Estimates for ideal, clean interfaces

Crystal & Theory & Remark & Ideal work of separation [J m-2] \\
\hline
P63/mmc TiSe(10-10) on Pnma BaCl2(100) & surrogate r2SCAN+rVV10 & this method failed a lab check: work of separation & 0.62 \\
BaSnO3 (110) covered by Ti5Si3 (10-10) & surrogate r2SCAN+rVV10 & this method failed a lab check: work of separation & 4.3 \\
Ta4AlC3 (0001) covered by Mo3Ga (100) & surrogate r2SCAN+rVV10 & - & 4.76 \\
Nb3Au (110) covered by V (110) & surrogate r2SCAN+rVV10 & - & 4.63 \\
YPtSb (100) covered by TiAl (101) & surrogate r2SCAN+rVV10 & this method failed a lab check: work of separation & 2.11 \\
P4/mmm MnAl(001) on I41/amd Sn(101) & surrogate r2SCAN+rVV10 & - & 2.46 \\
Fm-3m CoSi2(111) on I4/mmm K2HgO2(001) & surrogate r2SCAN+rVV10 & this method failed a lab check: work of separation & 0.63 \\
MgGeN2 (010) covered by SrTl (111) & surrogate r2SCAN+rVV10 & this method failed a lab check: work of separation & 1.37 \\
I4/mmm Mn3Ga(001) on Pm-3n Cr3Si(110) & surrogate r2SCAN+rVV10 & - & 4.75 \\
LaPd3 (111) covered by Ta5Ge3 (101) & surrogate r2SCAN+rVV10 & - & 2.96 \\
BaCO3 (101) covered by Ru (10-11) & surrogate r2SCAN+rVV10 & this method failed a lab check: work of separation & 0.77 \\
Pm-3m ScAl3(100) on P4/mmm TiAl(110) & surrogate r2SCAN+rVV10 & - & 3.94 \\
I41/a CaZnF4(101) on I-42d CuAlS2(101) & surrogate r2SCAN+rVV10 & - & 1.35 \\
LaPd3 (110) covered by Zr3AlN (001) & surrogate r2SCAN+rVV10 & - & 3.6 \\
Nd2O3 (0001) covered by Nb2GaC (0001) & surrogate r2SCAN+rVV10 & this method failed a lab check: work of separation & 1.81 \\
Cu (001) bonded to fluorite-type ThO2 (111) & surrogate r2SCAN+rVV10 & this method failed a lab check: a work of adhesion's change between two substrates & 1 \\
Au (001) bonded to Ti-terminated 211 MAX-type Ti2AlC (0001) & surrogate r2SCAN+rVV10 & this method has passed no lab check, and failed one on pairs that react & 4.38 \\
LaCu2 (10-10) covered by VP (10-10) & surrogate r2SCAN+rVV10 & - & 2.66 \\
NaBr (100) covered by Na2PtO2 (010) & surrogate r2SCAN+rVV10 & - & 0.56 \\
tetragonal YSi2 (001) covered by CoB (001) & surrogate r2SCAN+rVV10 & - & 3.38 \\
KAuO2 (010) covered by BaSnO3 (100) & surrogate r2SCAN+rVV10 & - & 0.66 \\
P63/mmc Hf2S(10-12) on R-3m PtCoO2(01-12) & surrogate r2SCAN+rVV10 & - & 4 \\
Pm-3m RuAl(110) on Fd-3m ScNi2(111) & surrogate r2SCAN+rVV10 & - & 4.24 \\
Pnma ZrPtGe(100) on Pm-3m NiAl(110) & surrogate r2SCAN+rVV10 & - & 3.25 \\
Cu3Au (111) covered by GdSb (100) & surrogate r2SCAN+rVV10 & - & 1.86 \\
Ir2P (110) covered by SrPd5 (0001) & surrogate r2SCAN+rVV10 & - & 3.46 \\
R-3m Bi(0001) on Pbca PdS2(001) & surrogate r2SCAN+rVV10 & this method failed a lab check: work of separation & 0.4 \\
CaSe (100) covered by PtSb (10-10) & surrogate r2SCAN+rVV10 & this method failed a lab check: work of separation & 0.37 \\
Fm-3m Rb2Se(110) on P63mc GaN(11-20) & surrogate r2SCAN+rVV10 & - & 0.7 \\
Pnma GdScO3(001) on F-43m AgI(110) & surrogate r2SCAN+rVV10 & - & 0.53 \\
V2MoO8 (010) covered by Co2MnSi (110) & surrogate r2SCAN+rVV10 & this method failed a lab check: work of separation & 2.04 \\
HfH2 (101) covered by Cr3C2 (101) & surrogate r2SCAN+rVV10 & - & 3.42 \\